{"compound": "Ta4Cs4SbO7F15", "space_group": "Imma, No. 74", "method": "ML-r2SCAN meta-GGA", "linear pressure coefficient of E_g [meV/GPa]": 44}
{"compound": "GaScRb2Br6", "space_group": "R-3, No. 148", "method": "ML-r2SCAN+rVV10", "linear pressure coefficient of E_g [meV/GPa]": -191}
{"compound": "ZnCaTe2", "space_group": "Pmn2_1, No. 31", "method": "ML-r2SCAN+rVV10", "linear pressure coefficient of E_g [meV/GPa]": -7}
{"compound": "MgCuBaF7", "space_group": "P2_1/c, No. 14", "method": "ML-r2SCAN meta-GGA", "linear pressure coefficient of E_g [meV/GPa]": -1}